amorphous Si60Co36B4 oxide by ML-r2SCAN+rVV10 (remark: a learned potential made the glass) -> density 2.91 g/cm³